Estimated by a model fitted to DFT

## niobium(100) [Im-3m]/iridium(100) [Fm-3m] junction
ML-estimated r2SCAN+rVV10 results
ideal work of separation: 5.93 J m⁻²

## PdCoO2(01-12) [R-3m]/lanthanum monosulfide (100) [Fm-3m] junction
ML-estimated r2SCAN+rVV10 results
ideal work of separation: 2.57 J m⁻²